These calculated values have been blurred a little, so none is exact

Task: estimate the approximate HSE result for a fluorine-for-oxygen substitution adjacent to the oxygen vacancy in alpha-Al2O3 (remark: F_O–v_O(-2) has rearranged away from the named sites).
Answer: binding energy of the complex for F_O^{-} + V_O^{-} -> (F_O-V_O)^{2-} (energy cost of separating the pair) 1.25 eV

Q: What does approximate HSE give for Lu on Hf's site next to N on O's site in monoclinic HfO2 [P21/c] (remark: the host may rearrange around Lu_Hf–N_O(+3))?
A: The binding energy of the complex for Lu_Hf^{-} + N_O^{4+} -> (Lu_Hf-N_O)^{3+} (energy cost of separating the pair) is 0.87 eV.

Task: estimate the approximate HSE result for a titanium-for-gallium substitution adjacent to a zirconium-for-gallium substitution in beta-Ga2O3 [C2/m].
Answer: binding energy of the complex for Ti_Ga^{+} + Zr_Ga^{+} -> (Ti_Ga-Zr_Ga)^{2+} (energy cost of separating the pair) -0.76 eV

Task: estimate the approximate HSE result for a carbon-for-oxygen substitution adjacent to a zirconium-for-indium substitution in bixbyite In2O3.
Answer: binding energy of the complex for n-type limit, EF = Ec (energy cost of separating the pair) -0.49 eV